compound	symmetry	case	theory	remark	result
trigonal CdInAlO4	P-3	-	ML-r2SCAN+rVV10	-	hole effective mass 4.5 m_e
rhombohedral gallium(III) oxide	R-3c	interstitial Li atom, in the growth that favours it most	ML-r2SCAN with HSE06 band edges	further charges may be stable	energy of defect formation with the Fermi level at the gap centre 0.70 eV
In0.9375Ga0.0625As/In0.25Al0.75As0.25Sb0.75 interface (substrate: InP(001))	-	-	ML-HSE06 + spin-orbit coupling	this method failed a lab check	ΔEv (first layer relative to the second layer) -0.33 eV
hexagonal MoS2(0001)/cubic BP(110) junction	-	-	ML-r2SCAN+rVV10 with HSE06 band edges	-	ΔEv (film relative to the substrate) 0.28 eV
tetragonal HgCoTe2	P-4m2	-	ML-r2SCAN+rVV10	-	ΔEf -0.06 eV atom⁻¹
Ge/ZnS0.875Se0.125 interface (substrate: GaAs0.9375P0.0625(001))	-	-	ML-HSE06 + spin-orbit coupling	this method failed a lab check	ΔEc (second layer relative to the first layer) 0.07 eV
monoclinic Zn2Sn2As3P	Pc	-	ML-r2SCAN meta-GGA	-	electronic contribution to the dielectric constant from r2SCAN 12.5
a-Zn20.5Ge19.7O59.8	-	-	ML-r2SCAN+rVV10	a learned potential made the glass	Young's modulus 77 GPa
GaN/In0.0625Al0.875Ga0.0625N interface (substrate: Mg0.25Zn0.75O(0001))	-	-	ML-HSE06 + spin-orbit coupling	this method failed a lab check	ΔEv (first layer relative to the second layer) 0.47 eV
Ti2GeO6	P321	(10-10) surface	ML-r2SCAN+rVV10	-	E_surf 1.41 J m-2
gallium-aluminum-boron metallic glass (44 at.% Ga, 22 at.% Al and 34 at.% B)	-	-	ML-r2SCAN meta-GGA	a learned potential made the glass	dens. 4.83 g/cm3
orthorhombic BiScO4	Cmmm	interstitial H atom	ML-r2SCAN with HSE06 band edges	further charges may be stable	ε(+1/0) − Ev 1.72 eV
monoclinic Na2PbGeF6(001)	P21/c	-	ML-r2SCAN+rVV10	-	E_surf 0.32 J m-2
ZrCrO4	Cmmm	Gd on Zr's site, in the growth that favours it most	ML-r2SCAN with HSE06 band edges	further charges may be stable	energy of defect formation with the Fermi level at the gap centre 1.08 eV
InZrPdSe4	Imma	In migration by the interstitial mechanism, path: the easiest	ML-r2SCAN on a learned potential's paths	-	activation energy for migration 0.40 eV
orthorhombic Ge2ON2(110) with a cubic CaS(100) overlayer	-	-	ML-r2SCAN+rVV10	this method failed a lab check	work of separation 1.15 J m-2
triclinic Nb10H8LiN2O10V4	P-1	-	ML-r2SCAN+rVV10	-	plasma frequency 1.53 eV
MgAlF5	C2/c	Ti on Al's site	ML-r2SCAN with HSE06 band edges	further charges may be stable	acceptor ionization energy (0/-1) 8.23 eV
tetragonal ScRh4Cd3(110)	I4/mmm	-	ML-r2SCAN meta-GGA	-	work function 4.33 eV
amorphous Si94Sr6 oxynitride with 46% N	-	-	ML-r2SCAN+rVV10	a learned potential made the glass	dens. 2.81 g/cm3
a-La24.2W9.9O65.9	-	-	ML-r2SCAN+rVV10	a learned potential made the glass	energy of formation from the elements -3.28 eV atom⁻¹
Li3V4Te5	P-6m2	(0001) surface	ML-r2SCAN+rVV10	-	E_surf 0.48 J m-2
orthorhombic La6Mg5In	Cmmm	-	ML-r2SCAN meta-GGA	-	ΔEf -0.20 eV atom⁻¹
Li2PdSn	Fm-3m	-	ML-r2SCAN+rVV10	-	predicted energy band gap 0.00 eV
monoclinic Ba3LaZr2Ti2N8	Cm	-	ML-HSE06 hybrid DFT	-	predicted energy band gap 0.00 eV
BeSO4	R32	(01-12) surface, from the bulk band edges	ML-r2SCAN meta-GGA	-	valence band maximum below the vacuum level 9.28 eV
a-Si17.1Y10Ti5Sc3.6O64.4	-	-	ML-HSE06 hybrid DFT	a learned potential made the glass	predicted gap with tail states 4.74 eV
Ge/AlP on Si(001)	-	-	ML-HSE06 + spin-orbit coupling	this method failed a lab check	ΔEc (second layer relative to the first layer) -0.47 eV
orthorhombic La3As2Se	Immm	neutral vacant Se site, Se-rich	ML-r2SCAN meta-GGA	-	E_f 5.09 eV
VIr3 on GaSb(110)	-	-	ML-r2SCAN meta-GGA	-	interface energy E_int 0.98 J m-2
amorphous SiO2/HfO2 with an oxide layer of 75% Ra and 25% Lu	-	-	ML-r2SCAN meta-GGA	a learned potential made the glass; this method failed a lab check; the HfO2 is largely crystalline	shift in threshold voltage -0.906 V
cubic Ba6HfO8	Fm-3m	-	ML-B3LYP	-	ε∞ 3.39